ML-r2SCAN predicts that FTi2Au (P42/mmc) has a density of 8.99 g/cm^3.